Estimates for ideal, clean interfaces

Q: What does surrogate r2SCAN+rVV10 give for Mg(0001) on top of Hf<sub>3</sub>Al<sub>3</sub>C<sub>5</sub>(0001)?
A: The work of separation (WoS) is 1.77 J/m².

Task: estimate the surrogate r2SCAN+rVV10 result for Fm-3m GdSb(100) on Pnma SrRuO3(010).
Answer: work of separation (WoS) 3.45 J/m²

Q: What does surrogate r2SCAN+rVV10 give for LaPb<sub>3</sub>(100) on top of cubic GeTe(100) (remark: this method failed a lab check: work of separation)?
A: The work of separation (WoS) is 1.09 J/m².

Q: What does surrogate r2SCAN+rVV10 give for P-3m1 CaMg2Sb2(0001) on F-43m GaAs(111)A?
A: The work of separation (WoS) is 0.95 J/m².

Task: estimate the surrogate r2SCAN+rVV10 result for SrZnO<sub>2</sub>(001) on top of BaPdS<sub>2</sub>(010).
Answer: work of separation (WoS) 1.19 J/m²

Task: estimate the surrogate r2SCAN+rVV10 result for Pb(111) on Ta2C(01−12) (anti-CdI2 structure) (remark: this method has passed no lab check, and failed one on pairs that react).
Answer: interfacial cleavage energy 2.3 J/m²

Q: What does surrogate r2SCAN+rVV10 give for YbSi<sub>2</sub>(10-11) on top of AlB2-type YSi<sub>2</sub>(10-11)?
A: The work of separation (WoS) is 1.76 J/m².

Task: estimate the surrogate r2SCAN+rVV10 result for Cu(111) on top of hexagonal NbN(10-10).
Answer: work of separation (WoS) 2.21 J/m²

Task: estimate the surrogate r2SCAN+rVV10 result for Pm-3n Nb3Te(110) on P21/c Pd7Se2(001).
Answer: work of separation (WoS) 4.78 J/m²

Task: estimate the surrogate r2SCAN+rVV10 result for KH(110) on top of KMgF<sub>3</sub>(110).
Answer: work of separation (WoS) 0.7 J/m²

Task: estimate the surrogate r2SCAN+rVV10 result for Y<sub>2</sub>BiO<sub>2</sub>(101) on top of NbGa<sub>3</sub>(112).
Answer: work of separation (WoS) 1.31 J/m²

Q: What does surrogate r2SCAN+rVV10 give for ScGe(001) on top of LaZn(110)?
A: The work of separation (WoS) is 1.9 J/m².